Estimates, from a fitted model

For each compound: ML-estimated high-frequency permittivity; ML-estimated energy gap [eV]; ML-estimated highest phonon frequency [meV]
MnBi0.07Sb1.93Te4 = 30.3 0.17 21
Ba9Ga3Sb3SeO23 = 3.64 3.79 98
holmium lithium telluride HoLiTe2 = 7.2 1.83 27
Pd0.94Rh0.06S2 = 12.4 0.81 57
magnesium nitride Mg2N3 = 4.48 2.64 180
platinum niobium oxide PtNb2O6 = 6.4 1.96 110
cadmium chromium bismuth sulfide CdCr1.75Bi0.25S4 = 7.6 1.45 47
Co4H6S4O15 = 2.92 4.02 290